Rough figures, taken from calculations and perturbed at random

3C-SiC in F-43m, 1NN complex of an empty Si lattice site with a single C atom replacing Si | approximate HSE06 (remark: C_Si–v_Si can rearrange into a lower defect; v_Si can rearrange into a lower defect) | binding energy of the 0 complex 0.04 eV
diamond-cubic Ge, In on Ge's site next to In on Ge's site | approximate HSE06 | pair binding energy for a Fermi level at the conduction band's bottom -0.63 eV
diamond cubic Si, N interstitial in the first coordination shell of N on the Si sublattice | approximate HSE06 | binding energy (positive if they attract) (N_Si(0) + N_i(0) → N_Si–N_i(0)) 2.32 eV
α-Al2O3, O interstitial beside an O atom at an interstitial site | approximate HSE06 | binding energy of the complex formed via O_i(0) + O_i(0) → O_i–O_i(0) 0.21 eV